{"formula": "non-crystalline Al0.63Si0.33Y0.04O1.665", "xc": "ML-r²SCAN", "remark": "a learned potential made the glass", "energy of formation [eV per atom]": -3.07}
{"formula": "non-crystalline La0.56Si0.24Al0.2O1.62", "xc": "ML-r²SCAN", "remark": "a learned potential made the glass", "energy of formation [eV per atom]": -3.45}
{"formula": "non-crystalline As12S62Sb26", "xc": "ML-r²SCAN+D3", "remark": "a learned potential made the glass", "energy of formation [eV per atom]": -0.15}
{"formula": "non-crystalline Si0.39Al0.22Nb0.21La0.18O1.905", "xc": "ML-r²SCAN", "remark": "a learned potential made the glass", "energy of formation [eV per atom]": -3.10}
{"formula": "non-crystalline S41Se24Si35", "xc": "ML-r²SCAN+D3", "remark": "a learned potential made the glass", "energy of formation [eV per atom]": -0.52}
{"formula": "amorphous Ga22S78", "xc": "ML-r²SCAN+D3", "remark": "a learned potential made the glass", "energy of formation [eV per atom]": -0.25}
{"formula": "non-crystalline Ta0.52Si0.48OxNy (N/(N+O) = 0.06)", "xc": "ML-r²SCAN", "remark": "a learned potential made the glass", "energy of formation [eV per atom]": -2.79}
{"formula": "non-crystalline Ga0.82Sr0.11Ta0.07O1.515", "xc": "ML-r²SCAN", "remark": "a learned potential made the glass", "energy of formation [eV per atom]": -2.40}
{"formula": "non-crystalline Si0.66Sr0.34O1.66", "xc": "ML-r²SCAN", "remark": "a learned potential made the glass", "energy of formation [eV per atom]": -3.07}
{"formula": "non-crystalline Si0.88Y0.12O1.94", "xc": "ML-r²SCAN", "remark": "a learned potential made the glass", "energy of formation [eV per atom]": -3.01}
{"formula": "non-crystalline Si0.87Y0.13O1.935", "xc": "ML-r²SCAN", "remark": "a learned potential made the glass", "energy of formation [eV per atom]": -3.01}
{"formula": "non-crystalline Si0.54Al0.29Ta0.17O1.94", "xc": "ML-r²SCAN", "remark": "a learned potential made the glass", "energy of formation [eV per atom]": -2.95}
{"formula": "non-crystalline Si0.48Y0.39Ti0.13O1.805", "xc": "ML-r²SCAN", "remark": "a learned potential made the glass", "energy of formation [eV per atom]": -3.30}
{"formula": "amorphous Ta56Sb44 oxynitride with 10% N", "xc": "ML-r²SCAN", "remark": "a learned potential made the glass", "energy of formation [eV per atom]": -2.27}
{"formula": "non-crystalline As45Ge16S32Se7", "xc": "ML-r²SCAN+D3", "remark": "a learned potential made the glass", "energy of formation [eV per atom]": -0.05}
{"formula": "non-crystalline Ge6S87Si7", "xc": "ML-r²SCAN+D3", "remark": "a learned potential made the glass", "energy of formation [eV per atom]": -0.14}
{"formula": "non-crystalline Se29Si29Te42", "xc": "ML-r²SCAN+D3", "remark": "a learned potential made the glass", "energy of formation [eV per atom]": -0.12}
{"formula": "non-crystalline Si0.42La0.37Ta0.21OxNy (N/(N+O) = 0.29)", "xc": "ML-r²SCAN", "remark": "a learned potential made the glass", "energy of formation [eV per atom]": -2.67}
{"formula": "non-crystalline Y0.48Sc0.26Si0.26O1.63", "xc": "ML-r²SCAN", "remark": "a learned potential made the glass", "energy of formation [eV per atom]": -3.47}
{"formula": "non-crystalline As15Se15Si18Te52", "xc": "ML-r²SCAN+D3", "remark": "a learned potential made the glass", "energy of formation [eV per atom]": -0.01}
{"formula": "non-crystalline Ge13In15P14Se13Te45", "xc": "ML-r²SCAN+D3", "remark": "a learned potential made the glass", "energy of formation [eV per atom]": -0.13}
{"formula": "non-crystalline Ge24S76", "xc": "ML-r²SCAN+D3", "remark": "a learned potential made the glass", "energy of formation [eV per atom]": -0.18}
{"formula": "non-crystalline Ge4Se83Si13", "xc": "ML-r²SCAN+D3", "remark": "a learned potential made the glass", "energy of formation [eV per atom]": -0.13}
{"formula": "amorphous Si88Sc12 oxide", "xc": "ML-r²SCAN", "remark": "a learned potential made the glass", "energy of formation [eV per atom]": -2.99}
{"formula": "amorphous Sb34S66", "xc": "ML-r²SCAN+D3", "remark": "a learned potential made the glass", "energy of formation [eV per atom]": -0.17}
{"formula": "amorphous Sb29Ge13S58", "xc": "ML-r²SCAN+D3", "remark": "a learned potential made the glass", "energy of formation [eV per atom]": -0.22}
{"formula": "amorphous Si62Sr38 oxide", "xc": "ML-r²SCAN", "remark": "a learned potential made the glass", "energy of formation [eV per atom]": -3.09}
{"formula": "non-crystalline Si0.62La0.23Sr0.15O1.735", "xc": "ML-r²SCAN", "remark": "a learned potential made the glass", "energy of formation [eV per atom]": -3.19}
{"formula": "non-crystalline Sc0.53Si0.37La0.1O1.685", "xc": "ML-r²SCAN", "remark": "a learned potential made the glass", "energy of formation [eV per atom]": -3.40}
{"formula": "non-crystalline Ge0.43Ta0.43La0.14OxNy (N/(N+O) = 0.4)", "xc": "ML-r²SCAN", "remark": "a learned potential made the glass", "energy of formation [eV per atom]": -1.96}
{"formula": "amorphous S oxynitride with 40% N", "xc": "ML-r²SCAN", "remark": "a learned potential made the glass", "energy of formation [eV per atom]": -1.31}
{"formula": "non-crystalline Sb25Se60Si15", "xc": "ML-r²SCAN+D3", "remark": "a learned potential made the glass", "energy of formation [eV per atom]": -0.27}